Learned estimates of DFT results for known or invented materials (not first-principles results).

[ML-HSE06 + spin-orbit coupling] Hg0.25Zn0.75S0.0625Te0.9375/Zn0.75Hg0.25Te heterostructure (substrate: In0.25Ga0.75Sb(001)) (remark: this method failed a lab check): valence band discontinuity ΔEv (positive if higher in Hg0.25Zn0.75S0.0625Te0.9375) = -0.02 eV